Estimates, from a fitted model

For each compound: ML-estimated volume per atom [Å³]; ML-estimated bulk modulus [GPa]
NaLiSi$_4$Mn$_2$O$_{12}$ [C2/m, No. 12] = 10.8 105
Cr$_2$Cs$_2$S$_3$O$_{16}$ = 16.0 17.5
Fe$_2$NaKCs$_4$F$_{12}$ = 17.7 37.2
Mg$_2$Na$_2$As$_3$NO$_9$ [P2$_1$3, No. 198] = 12.9 61
Er$_2$Sb$_4$Pd$_5$ = 20 105
TeH$_9$Ga$_3$N$_2$Cl$_3$ [P2$_1$/c, No. 14] = 15.7 12.6
Cr$_3$SrCsF$_{12}$ = 14.8 47.5
Zn3P4H20C4N2Se12 = 16.0 14.0
AlC$_2$H$_6$SeF$_3$ [Pbcm, No. 57] = 11.5 11.7
Na6NiS4 = 22 32.4
Rb2LiAlF6 = 13.7 45.2
AgCO$_3$ = 12.3 41.0
H8ZrSC3F6 [P21/c] = 11.0 12.6
Rb$_{4.5}$Cs$_2$K$_{0.5}$SmF$_{10}$ = 23 26.3
Nd$_2$SmH$_3$WO$_9$ = 12.0 102
Bi$_2$BV$_3$O$_{12}$ = 12.9 75
O$_6$RbS$_2$Y = 16.2 33.8
BeP$_2$H$_4$S$_4$ = 17.2 12.0
Ag$_{2.75}$Na$_{0.25}$WO$_3$F$_3$ = 14.3 55
Cu$_{10}$Te$_4$I$_3$ = 23 46.2
Rh$_{18}$Pd$_8$AuZn$_{10}$ = 14.0 197
Tb0.75Nd0.25As = 25 83
SeTeF2 [Pca21] = 21 19.2
Cs₃SmSb₂S₅.₆Se₂.₄ = 33 18.0
VCa$_2$IO$_4$ = 17.0 56
Eu$_2$SeMo$_6$H$_{36}$O$_{42}$ = 10.5 31.5
VNaH$_6$NO$_4$F = 9.4 29.7
BaTb2CaO5 = 15.5 115
Cr$_3$CsBr$_3$Cl$_4$ = 27 16.0
GdSi$_2$Ru$_{1.84}$Fe$_{0.16}$ = 16.5 136
Ca2YTaO6 [P21/c] = 13.1 150
AsTe$_{24}$I$_3$ = 35 19.9